# Machine-learning estimates (not calculations)

formula & space group & theory & remark & result \\
\hline
a-Ta$_{0.54}$Hf$_{0.3}$La$_{0.16}$O$_{2.19}$ & - & ML-r²SCAN & a learned potential made the glass & static dielectric constant 19.4 \\
tetragonal Al$_3$Cu$_{26}$PtSc$_6$(0 0 1) & P$\bar{4}$m2, #115 & ML-RPBE & - & adsorption energy of O by RPBE -1.30 eV \\